Estimates for ideal, clean interfaces

surrogate r2SCAN+rVV10 run on cubic MgAu(110) on an orthorhombic NiSi(001) substrate finished: work of separation (WoS) = 2.14 J/m^2
surrogate r2SCAN+rVV10 run on BaO-terminated BaTiO₃(001)–CuAu(101) interface (remark: this method failed a lab check: a work of adhesion's change between two substrates) finished: interfacial cleavage energy = 0.74 J/m^2
surrogate r2SCAN+rVV10 run on orthorhombic YGe₃(010) on an orthorhombic GaO₂H(100) substrate (remark: this method failed a lab check: work of separation) finished: work of separation (WoS) = 1.17 J/m^2
surrogate r2SCAN+rVV10 run on cubic V₃Sb(110) on a cubic ZnAl₂S₄(100) substrate (remark: this method failed a lab check: work of separation) finished: work of separation (WoS) = 3.27 J/m^2
surrogate r2SCAN+rVV10 run on cubic C(111) on a rhombohedral MgAl₂Se₄(0001) substrate finished: work of separation (WoS) = 2.16 J/m^2
surrogate r2SCAN+rVV10 run on R-3m Y2C(0001) on Cmce CoGe2(111) finished: work of separation (WoS) = 2.75 J/m^2
surrogate r2SCAN+rVV10 run on hexagonal CaAgP(101̄0) on a cubic GeTe(100) substrate finished: work of separation (WoS) = 1.24 J/m^2
surrogate r2SCAN+rVV10 run on Pm-3m TmAu(111) on P-3m1 TiSe2(0001) finished: work of separation (WoS) = 1.87 J/m^2
surrogate r2SCAN+rVV10 run on Pm-3m HoHg(100) on R-3c Ti2O3(0001) finished: work of separation (WoS) = 2.95 J/m^2
surrogate r2SCAN+rVV10 run on cubic HoS(100) on a cubic C(100) substrate (remark: this method failed a lab check: work of separation) finished: work of separation (WoS) = 2.14 J/m^2
surrogate r2SCAN+rVV10 run on orthorhombic Cr₃C₂(001) on an orthorhombic Ta₃N₅(001) substrate (remark: this method failed a lab check: work of separation) finished: work of separation (WoS) = 3.36 J/m^2
surrogate r2SCAN+rVV10 run on cubic LaRh₂(110) on a cubic SiGe(110) substrate (remark: this method failed a lab check: work of separation) finished: work of separation (WoS) = 3.37 J/m^2